crystal  space group  system  theory  remark  result
RbCuMo2O8  P-3, No. 147  -  ML-r²SCAN  without LO-TO splitting  highest zone-center phonon 963 cm-1
Mg2CdS3  Cmc21  -  ML-HSE06 with spin-orbit coupling where it matters, over all directions  -  electron effective mass 0.27 m_e
BaCo2S4  Pmmn, No. 59  -  ML-r2SCAN+U  -  formation energy -1.0 eV/atom
interface of BiGaO3 with KNbO3 grown on BaSnO3(001)  -  -  an ML model of a dielectric-dependent hybrid + spin-orbit coupling  this method failed a lab check  electron barrier from the first layer into the second -0.5 eV
Pnnm FeSe2(010) on Cc Cu2SiSe3(010), fit 2  -  -  ML-r2SCAN+rVV10 with HSE06 band edges  -  valence offset (film less substrate) -0.1 eV
Zr  P63/mmc, No. 194  dilute Cu impurity  ML-r²SCAN  -  heat of solution from its element 0.6 eV
Al3AsTe3  Cm, No. 8  -  ML-r2SCAN+rVV10  -  bulk modulus 42 GPa
amorphous Zn46Sn36W18 oxide  -  -  ML-r2SCAN+rVV10  a learned potential made the glass  density 6.4 g/cm³
TaS2–monolayer TiS3 interface  -  -  ML-r2SCAN+rVV10  -  unrelaxed work of separation 0.3 J/m²
LuZr electrode on amorphous ZrO2, interfacial oxygen 2 nm⁻²  -  -  ML-r²SCAN  a learned potential made the glass  unrelaxed work of separation 4.7 J/m²
MnPo  P4/nmm, No. 129  -  ML-r²SCAN  -  hole mass 0.7 m_e
Cu2AuSiSe4  I-42m, No. 121  Au/Si site exchange, charge: 0  ML-r²SCAN  -  energy to exchange two nearby atoms 1.5 eV
interface of Cd0.8125Hg0.1875Se with In0.6875Ga0.3125As0.125P0.875 grown on GaSb(001)  -  -  ML-HSE06 + spin-orbit coupling  this method failed a lab check  hole barrier from the first layer into the second -0.5 eV
RuAl(110)–monolayer WSe2 interface  -  -  ML-r2SCAN+rVV10 with HSE06 band edges  this method failed a lab check  electron barrier 0.9 eV
LaCuMgSe3  P21/m, No. 11  300 K  ML-r²SCAN  -  isotopically pure lattice thermal conductivity 1.8 W/(m K)
c-BN(001)–Y3Si5 interface  -  -  ML-r2SCAN with HSE06 band edges  this method failed a lab check  electron barrier 3.3 eV
Rh(001)/aluminium diboride-type MgB2(10−11)  -  -  ML-r2SCAN+rVV10  this method failed a lab check  work of separation 4.4 J/m²
interface of Cd0.8125Zn0.1875Se with GaP0.3125As0.6875 grown on InP(001)  -  -  ML-HSE06 + spin-orbit coupling  this method failed a lab check  hole barrier from the first layer into the second -0.8 eV
Al5Sb3Te3  Cm, No. 8  antisite Te on the Sb sublattice (TeSb), under the most favorable growth conditions for the defect  ML-r2SCAN with HSE06 band edges  further charges may be stable  formation energy with Fermi level in mid gap 0.5 eV
NiSi2(111)–monolayer α-In2Se3 (tetrahedral In down) interface  -  -  ML-r2SCAN+rVV10  -  unrelaxed work of separation 0.3 J/m²
Pn-3m Cu2O(110) on Pm-3m CsCl(110)  -  -  ML-r2SCAN+rVV10  this method failed a lab check  work of separation 0.9 J/m²
interface of Ga0.5In0.5As with Cd0.4375Zn0.5625Te grown on In0.125Al0.875Sb(001)  -  -  ML-HSE06 + spin-orbit coupling  this method failed a lab check  hole barrier from the first layer into the second 0.3 eV
Pm-3m Ni3Si(110) on I41/amd ScVO4(101)  -  -  ML-r2SCAN+rVV10 with HSE06 band edges  this method failed a lab check  electron barrier 0.5 eV
Ba3CdS4  P63/m, No. 176  (0001)-oriented surface  ML-r²SCAN  -  surface energy 0.5 J/m2
SiO2(100) [P41212] on a NbON(100) [P21/c] substrate  -  -  ML-r2SCAN+rVV10 with HSE06 band edges  -  valence offset (film less substrate) -1.7 eV
Ra4Ni3HgF16  P-31c, No. 163  (0001)-oriented surface  ML-r2SCAN+rVV10  -  ionization potential 5.8 eV
Sr3Se2S  C2/c, No. 15  300 K  ML-r2SCAN+rVV10  -  isotopically pure lattice thermal conductivity 7 W/(m K)
Pm-3m SmRh(100) on Pca21 ZrO2(110)  -  -  ML-r2SCAN+rVV10 with HSE06 band edges  this method failed a lab check; 4f levels left out  electron barrier 1.4 eV
V3Co3N4  F-43m  -  ML-HSE  -  estimated band gap 0.0 eV
RbSr2OsO5  Immm, No. 71  (101)-oriented surface  ML-r²SCAN  -  ionization potential 2.2 eV
ZrSiTe–monolayer WS2 interface  -  -  ML-r2SCAN+rVV10 with HSE06 band edges  this method failed a lab check  electron barrier 1.1 eV
P-31m Ta2N(11-2-1) on Pbam Pb3O4(110)  -  -  ML-r2SCAN+rVV10 with HSE06 band edges  this method failed a lab check  electron barrier 0.2 eV